Calculated results with some random noise added

{"compound": "monoclinic HfO2", "system": "nearest-neighbour pair of substitutional In on the Hf site and S at a site normally held by O", "method": "approximate HSE06", "remark": "a level of In_Hf–S_O may be missing", "binding energy in the neutral charge state [eV]": 1.91}
{"compound": "4H-SiC", "system": "Ga on Si's site next to interstitial F", "method": "approximate HSE06", "energy lowering upon pairing, Ga_Si(-1) + F_i(+1) → Ga_Si–F_i(0) [eV]": 0.68}
{"compound": "GeO2", "space_group": "P42/mnm", "system": "Cl_O + V_O complex, q = +3, rutile", "method": "approximate HSE06", "remark": "The guest and the vacancy have formal charges of one sign, so they may repel, and be kept together only by the definition", "migration barrier (in all three dimensions) [eV]": 1.82}
{"compound": "silicon", "system": "Pt_Si-Sb_Si complex", "method": "approximate HSE06", "binding energy of the pair in charge state -1 [eV]": 0.58}